Output of a DFT surrogate for real and hypothetical materials (not calculations)

| Compound | Space group | Method | Result |
|---|---|---|---|
| In3AlSb4 | P-43m | ML-r2SCAN+rVV10 | average linear thermal expansivity at T = 300 K 5 ppm/°C |
| tetragonal Sc₃Sn₄ | I4/mmm, no. 139 | ML-r2SCAN, quasi-harmonic to first order | r2SCAN-calculated average linear thermal expansivity at T = 300 K 14 ppm/°C |
| triclinic ordered LiAlTe₀.₂₅Se₁.₇₅ | P1, no. 1 | ML-r²SCAN | average linear thermal expansivity at T = 300 K 10 ppm/°C |
| Zr2In | P-62m | ML-r2SCAN, quasi-harmonic to first order | r2SCAN-calculated average linear thermal expansivity at T = 300 K 9 ppm/°C |
| orthorhombic Sm₂Mn₃Ge₄Mo₂Ir₅ | Cccm, no. 66 | ML-r2SCAN, quasi-harmonic to first order | r2SCAN-calculated average linear thermal expansivity at T = 300 K 8 ppm/°C |
| hexagonal Sc₄GeC₂As | P6̄m2, no. 187 | ML-r2SCAN, quasi-harmonic to first order | r2SCAN-calculated average linear thermal expansivity at T = 300 K 10 ppm/°C |
| orthorhombic Sr₃MgSnP₄ | Pnna, no. 52 | ML-r²SCAN | average linear thermal expansivity at T = 300 K 12 ppm/°C |
| orthorhombic niobium monotelluride | Immm, no. 71 | ML-r²SCAN | average linear thermal expansivity at T = 300 K 10 ppm/°C |
| tetragonal In₂GeSe | I4̄2d, no. 122 | ML-r2SCAN+rVV10 | average linear thermal expansivity at T = 300 K 7 ppm/°C |
| monoclinic Ti₂Al₇Ag₆O₁₅ | C2/m, no. 12 | ML-r2SCAN, quasi-harmonic to first order | r2SCAN-calculated average linear thermal expansivity at T = 300 K 7 ppm/°C |
| monoclinic PrInGa₂As₅ | P2₁, no. 4 | ML-r2SCAN+rVV10, quasi-harmonic to first order | r2SCAN-calculated average linear thermal expansivity at T = 300 K 9 ppm/°C |
| monoclinic ZrHf₂O₆ | Cm, no. 8 | ML-r2SCAN, quasi-harmonic to first order | r2SCAN-calculated average linear thermal expansivity at T = 300 K 6 ppm/°C |
| orthorhombic NaGe₃P₃ | Pmc2₁, no. 26 | ML-r2SCAN, quasi-harmonic to first order | r2SCAN-calculated average linear thermal expansivity at T = 300 K 14 ppm/°C |
| orthorhombic MgScGaS₄ | Imma, no. 74 | ML-r2SCAN, quasi-harmonic to first order | r2SCAN-calculated average linear thermal expansivity at T = 300 K 8 ppm/°C |
| tetragonal AuGa | I4̄, no. 82 | ML-r2SCAN, quasi-harmonic to first order | r2SCAN-calculated average linear thermal expansivity at T = 300 K 17 ppm/°C |
| tetragonal Cu₂Au₆Ga | P4₂/mnm, no. 136 | ML-r2SCAN, quasi-harmonic to first order | r2SCAN-calculated average linear thermal expansivity at T = 300 K 18 ppm/°C |